Formula & Functional & Result \\
\hline
YSe in contact with AlP (001) & ML-r²SCAN & interface energy 0.22 J/m² \\
tetragonal BiOCl (001) deposited on tetragonal PbClF (001) & ML-r²SCAN+rVV10 with HSE06 band edges & valence offset (film less substrate) -0.23 eV \\